Calculated results with some random noise added

4H-SiC (space group P63mc), S on C's site next to vanadium (V, which isn't a vacancy) on Si's site by approximate HSE06 -> trap level E_t − E_v (+2/+3) -0.11 eV
hafnon (HfO₄Si), N_O–Hᵢ complex by approximate HSE06 -> pair binding energy (neutral defects, positive means attraction) 5.65 eV
HfO₄Zr (space group No. 7), Sr_Hf–W_Hf complex, alloy in an ordered configuration by approximate HSE06 -> pair binding energy (Sr_Hf⁻² + W_Hf⁰ ⇌ (Sr_Hf–W_Hf)⁻², positive means attraction) 0.17 eV
hexagonal GaN, As_N–As_N complex by approximate HSE06 -> pair binding energy (As_N⁰ + As_N⁰ ⇌ (As_N–As_N)⁰, positive means attraction) -0.42 eV
alpha-Al₂O₃, Cl_O–Y_Al complex by approximate HSE06 (remark: the host may rearrange around Cl_O–Y_Al(-1); the host may rearrange around Cl_O(-1)) -> pair binding energy (Cl_O⁻¹ + Y_Al⁰ ⇌ (Cl_O–Y_Al)⁻¹, positive means attraction) 0.15 eV
rock-salt MgO, Na_Mg–V_O complex by approximate HSE06 -> pair binding energy (Na_Mg⁻¹ + V_O⁰ ⇌ (Na_Mg–V_O)⁻¹, positive means attraction) 0.61 eV
beta-Ga₂O₃ (space group No. 12), N_O–Ti_Ga complex by approximate HSE06 (remark: N_O–Ti_Ga(+5) may not be converged; the host may rearrange around N_O–Ti_Ga(+5)) -> pair binding energy (N_O⁺⁴ + Ti_Ga⁺¹ ⇌ (N_O–Ti_Ga)⁺⁵, positive means attraction) -1.73 eV
HfO₂ (space group No. 14), phosphorus hopping between interstitial positions, monoclinic, q=-1 by approximate r2SCAN -> migration barrier in the (1 0 0) plane 1.64 eV
zinc-blende GeSi, Sn_Ge–Fᵢ complex, alloy in an ordered configuration by approximate HSE06 (remark: Sn_Ge(0) can rearrange into a lower defect; F_i(+1) can rearrange into a lower defect; F_i can rearrange into a lower defect) -> pair binding energy (Sn_Ge⁰ + Fᵢ⁺¹ ⇌ (Sn_Ge–Fᵢ)⁺¹, positive means attraction) 0.08 eV
alpha-quartz O₂Si (space group No. 154), Hf_Si–Cuᵢ complex by approximate HSE06 -> trap level E_t − E_v (+1/+2) 1.99 eV
2H-AlN, Be_Al–Ca_Al complex by approximate HSE06 (remark: the host may rearrange around Be_Al–Ca_Al(+1)) -> pair binding energy (Be_Al⁰ + Ca_Al⁺¹ ⇌ (Be_Al–Ca_Al)⁺¹, positive means attraction) 0.69 eV
wurtzite OZn (space group No. 186), N_O–Liᵢ complex by approximate HSE06 -> pair binding energy (N_O⁻¹ + Liᵢ⁺¹ ⇌ (N_O–Liᵢ)⁰, positive means attraction) 0.73 eV
diamond cubic Si (space group No. 227), Fᵢ–Fᵢ complex by approximate HSE06 -> trap depth E_c − E_t (0/+2) 1 eV
2H-MoS₂, Nb_Mo–V_Mo complex by approximate HSE06 -> pair binding energy (Nb_Mo⁻¹ + V_Mo⁰ + h⁺ ⇌ (Nb_Mo–V_Mo)⁰, positive means attraction) 0.53 eV
TeZn (space group No. 216), nickel hopping between interstitial positions, zinc-blende, q=0 by approximate r2SCAN -> three-dimensional migration energy 0.95 eV
zinc-blende AsGa, S_As–Te_As complex by approximate HSE06 (remark: the host may rearrange around S_As–Te_As(0)) -> pair binding energy (neutral defects, positive means attraction) 0.05 eV
CuAu-I ordered As₂GaIn, Sn_In–V_In complex, alloy in an ordered configuration by approximate HSE06 (remark: Sn_In–v_In can rearrange into a lower defect) -> trap depth E_c − E_t (-1/0) 0.62 eV
C (space group Fd-3m), As on C's site next to Sn on C's site by approximate HSE06 (remark: As_C–Sn_C(+1) may not be converged) -> pair binding energy (As_C⁺¹ + Sn_C⁰ ⇌ (As_C–Sn_C)⁺¹, positive means attraction) -2.81 eV
CoSi₂ (space group No. 225), vacancy-assisted diffusion of substitutional vanadium on cobalt sites, fluorite-type by approximate r2SCAN (remark: The search reached its limit of time before it had tried every likely hop, so a lower path is likelier than usual) -> three-dimensional migration energy 3.08 eV
cassiterite (O₂Sn), In_Sn–Hᵢ complex by approximate HSE06 -> trap level E_t − E_v (0/+1) 0.05 eV
diamond-cubic Ge, V_Ge–V_Ge complex by approximate HSE06 -> pair binding energy (V_Ge⁻² + V_Ge⁻² ⇌ (V_Ge–V_Ge)⁻⁴, positive means attraction) 0.83 eV
GaInO₄Zn (space group No. 10), Al_Zn–V_Ga complex, alloy in an ordered configuration by approximate HSE06 (remark: Al_Zn–v_Ga can rearrange into a lower defect; the host may rearrange around v_Ga(0); v_Ga can rearrange into a lower defect) -> pair binding energy (neutral defects, positive means attraction) 2.15 eV
2H-Se₂W, point defect Ti_W by approximate HSE06 -> trap level E_t − E_v (-1/0) 0.52 eV
BN (space group No. 216), fluorine hopping between interstitial positions, zinc-blende, q=+1 by approximate r2SCAN (remark: r2SCAN's barrier changed by +0.38 eV from the smaller supercell to the larger, so it may not be converged in the cell's size) -> three-dimensional migration energy 1.87 eV